At the ML model of a dielectric-dependent hybrid + spin-orbit coupling level, the interface of La0.5Y0.5Al0.5Sc0.5O3 with SrZr0.5Hf0.5O3, coherently strained to (001)-oriented NdScO3 (remark: this method failed a lab check) shows a conduction band offset of SrZr0.5Hf0.5O3 with respect to La0.5Y0.5Al0.5Sc0.5O3 of -0.8 eV.

According to an ML model of a dielectric-dependent hybrid + spin-orbit coupling, BaZr0.25Ti0.75O3/PbSn0.5Ti0.5O3 on KTaO3(001) (remark: this method failed a lab check) has a conduction band offset of PbSn0.5Ti0.5O3 with respect to BaZr0.25Ti0.75O3 of 0.6 eV.

At the ML model of a dielectric-dependent hybrid + spin-orbit coupling level, the interface of NaSbO3 with K0.5Ag0.5Ta0.25Nb0.75O3, coherently strained to (001)-oriented NaNbO3 (remark: this method failed a lab check) shows a conduction band offset of K0.5Ag0.5Ta0.25Nb0.75O3 with respect to NaSbO3 of 0.4 eV.

According to an ML model of a dielectric-dependent hybrid + spin-orbit coupling, the interface of YAlO3 with Ba0.5Sr0.5Zr0.75Hf0.25O3, coherently strained to (001)-oriented LaScO3 (remark: this method failed a lab check) has a conduction band offset of Ba0.5Sr0.5Zr0.75Hf0.25O3 with respect to YAlO3 of -1.2 eV.

At the ML model of a dielectric-dependent hybrid + spin-orbit coupling level, SrSnO3/PbSn0.25Ti0.75O3 on NdGaO3(001) (remark: this method failed a lab check) shows a conduction band offset of PbSn0.25Ti0.75O3 with respect to SrSnO3 of -0.6 eV.

At the ML model of a dielectric-dependent hybrid + spin-orbit coupling level, β-Al0.75In0.5Ga0.75O3/β-Al1.5In0.5O3 on β-Al0.75In0.25GaO3(001) (remark: this method failed a lab check) shows a conduction band offset of β-Al1.5In0.5O3 with respect to β-Al0.75In0.5Ga0.75O3 of 0.8 eV.

At the ML model of a dielectric-dependent hybrid + spin-orbit coupling level, SrZr0.75Sn0.25O3/LaScO3 on BaSnO3(001) (remark: this method failed a lab check) shows a conduction band offset of LaScO3 with respect to SrZr0.75Sn0.25O3 of 0.4 eV.

At the ML model of a dielectric-dependent hybrid + spin-orbit coupling level, the interface of β-(In0.125Ga0.875)2O3 with β-Al1.25In0.25Ga0.5O3, coherently strained to (−201)-oriented β-AlGaO3 (remark: this method failed a lab check) shows a conduction band offset of β-Al1.25In0.25Ga0.5O3 with respect to β-In0.25Ga1.75O3 of 0.8 eV.

According to an ML model of a dielectric-dependent hybrid + spin-orbit coupling, the interface of β-(Al0.75In0.25)2O3 with β-Ga2O3, coherently strained to (010)-oriented β-Al1.25In0.5Ga0.25O3 (remark: this method failed a lab check) has a conduction band offset of β-Ga2O3 with respect to β-Al1.5In0.5O3 of -0.8 eV.

According to an ML model of a dielectric-dependent hybrid + spin-orbit coupling, the interface of β-(Al0.25Ga0.75)2O3 with β-Al1.25In0.5Ga0.25O3, coherently strained to (001)-oriented β-AlIn0.5Ga0.5O3 (remark: this method failed a lab check) has a conduction band offset of β-Al1.25In0.5Ga0.25O3 with respect to β-Al0.5Ga1.5O3 of 0.1 eV.

At the ML model of a dielectric-dependent hybrid + spin-orbit coupling level, the interface of β-Al0.75In0.25GaO3 with β-(Al0.625Ga0.375)2O3, coherently strained to (010)-oriented β-AlIn0.5Ga0.5O3 (remark: this method failed a lab check) shows a conduction band offset of β-Al1.25Ga0.75O3 with respect to β-Al0.75In0.25GaO3 of 0.7 eV.

At the ML model of a dielectric-dependent hybrid + spin-orbit coupling level, the interface of NaTaO3 with AgSbO3, coherently strained to (001)-oriented BaSn0.5Ge0.5O3 (remark: this method failed a lab check) shows a conduction band offset of AgSbO3 with respect to NaTaO3 of -2.3 eV.

According to an ML model of a dielectric-dependent hybrid + spin-orbit coupling, β-Ga2O3/β-In0.5Ga1.5O3 on β-Al0.25Ga1.75O3(001) (remark: this method failed a lab check) has a conduction band offset of β-In0.5Ga1.5O3 with respect to β-Ga2O3 of -0.4 eV.

According to an ML model of a dielectric-dependent hybrid + spin-orbit coupling, the interface of NaNbO3 with LaAl0.25Y0.75O3, coherently strained to (001)-oriented PrScO3 (remark: this method failed a lab check) has a conduction band offset of LaAl0.25Y0.75O3 with respect to NaNbO3 of 3.4 eV.

According to an ML model of a dielectric-dependent hybrid + spin-orbit coupling, β-Al0.75Ga1.25O3/β-AlGaO3 on β-Ga2O3(010) (remark: this method failed a lab check) has a conduction band offset of β-AlGaO3 with respect to β-Al0.75Ga1.25O3 of 0.3 eV.

According to an ML model of a dielectric-dependent hybrid + spin-orbit coupling, the interface of β-Ga2O3 with β-(Al0.75Ga0.25)2O3, coherently strained to (−201)-oriented β-In0.25Ga1.75O3 (remark: this method failed a lab check) has a conduction band offset of β-Al1.5Ga0.5O3 with respect to β-Ga2O3 of 1.2 eV.